Estimates for ideal, clean interfaces

ML-r2SCAN+rVV10 gives Pnma Pt2Ge3(100) on Cmcm TaB(001) a work of separation of 3.79 J/m².
ML-r2SCAN+rVV10 gives a CoAl(110)/ZrPtGe(100) stack a work of separation of 3.65 J/m².
ML-r2SCAN+rVV10 predicts that a Te(10-10)/BaSi2O5(100) stack has a work of separation of 0.29 J/m².
ML-r2SCAN+rVV10 predicts that a Sn(101)/CaZn2P2(0001) stack (remark: this method failed a lab check: work of separation) has a work of separation of 0.7 J/m².
ML-r2SCAN+rVV10 gives a CdTe(100)/Rb2P3(001) stack a work of separation of 0.48 J/m².
ML-r2SCAN+rVV10 gives a MoSi2(101)/SrTl(100) stack a work of separation of 2.23 J/m².
ML-r2SCAN+rVV10 predicts that a bcc W(100)/Ti2InN(0001) stack has a work of separation of 5.1 J/m².
ML-r2SCAN+rVV10 predicts that a hexagonal C(0001)/Te2SO7(010) stack (remark: this method failed a lab check: work of separation) has a work of separation of 0.13 J/m².